{"compound": "NdDyAl2Si2", "space_group": "I41md", "method": "ML-HSE06 hybrid DFT", "remark": "4f levels left out", "estimated band gap Eg [eV]": 0.00}
{"compound": "NiRhSe4", "space_group": "Pca2_1", "method": "ML-HSE06 hybrid DFT", "estimated band gap Eg [eV]": 0.00}
{"compound": "NaScAs2O7", "space_group": "C2", "method": "ML-HSE06 hybrid DFT", "estimated band gap Eg [eV]": 5.89}
{"compound": "RuTa3Se8", "space_group": "Imm2", "method": "ML-HSE06 hybrid DFT", "estimated band gap Eg [eV]": 0.00}
{"compound": "BiGeC2NH8S4", "space_group": "P2_1", "method": "ML-HSE06 hybrid DFT", "estimated band gap Eg [eV]": 2.95}
{"compound": "Th2(CN2)N2", "space_group": "I4/mmm", "method": "ML-HSE06 hybrid DFT", "estimated band gap Eg [eV]": 2.14}
{"compound": "RbAlTe2", "space_group": "C2/m", "method": "ML-HSE06 hybrid DFT", "estimated band gap Eg [eV]": 2.71}
{"compound": "KCoTe", "space_group": "P6_3/mmc", "method": "ML-HSE06 hybrid DFT", "estimated band gap Eg [eV]": 1.35}
{"compound": "ZnNiTiO4", "space_group": "P4_122", "method": "ML-HSE06 hybrid DFT", "estimated band gap Eg [eV]": 3.92}
{"compound": "Y(SH)S", "space_group": "P2_1/m", "method": "ML-DD-RSH-CAM with spin-orbit coupling", "estimated band gap Eg [eV]": 3.78}
{"compound": "CsTlPbBr4", "space_group": "I4mm", "method": "ML-HSE06 hybrid DFT", "estimated band gap Eg [eV]": 2.65}
{"compound": "MgCa2Br6", "space_group": "Pa-3", "method": "ML-HSE06 hybrid DFT", "estimated band gap Eg [eV]": 5.62}
{"compound": "Y2HfO5", "space_group": "Pnma", "method": "ML-HSE06 hybrid DFT", "estimated band gap Eg [eV]": 5.24}
{"compound": "Ge3As2Se6", "space_group": "C2/m", "method": "ML-HSE06 hybrid DFT", "estimated band gap Eg [eV]": 0.50}
{"compound": "La2IBr3", "space_group": "C2/m", "method": "ML-HSE06 hybrid DFT", "estimated band gap Eg [eV]": 0.69}
{"compound": "ordered Si0.75Ge0.25Se", "space_group": "Pmn2_1", "method": "ML-HSE06 hybrid DFT", "estimated band gap Eg [eV]": 0.94}
{"compound": "CsVP2S7", "space_group": "Pmc2_1", "method": "ML-HSE06 hybrid DFT", "estimated band gap Eg [eV]": 2.24}
{"compound": "BeP2N4", "space_group": "R-3", "method": "ML-HSE06 hybrid DFT", "estimated band gap Eg [eV]": 5.86}
{"compound": "Al8Sn3Te17", "space_group": "Pm", "method": "ML-HSE06 hybrid DFT", "estimated band gap Eg [eV]": 0.79}
{"compound": "SbAsSO4", "space_group": "Cc", "method": "ML-HSE06 hybrid DFT", "estimated band gap Eg [eV]": 4.36}
{"compound": "C26H18N8O6", "space_group": "P-1", "method": "ML-HSE06 hybrid DFT", "estimated band gap Eg [eV]": 2.55}
{"compound": "CrO3 (chromic anhydride)", "space_group": "Pna2_1", "method": "ML-GW (G₀W₀@r2SCAN)", "estimated band gap Eg [eV]": 4.12}
{"compound": "Fr4Ca3Cl10", "space_group": "I4/mmm", "method": "ML-HSE06 hybrid DFT", "estimated band gap Eg [eV]": 6.37}
{"compound": "C12H16CoN6O2S2", "space_group": "P-1", "method": "ML-HSE06 hybrid DFT", "estimated band gap Eg [eV]": 3.47}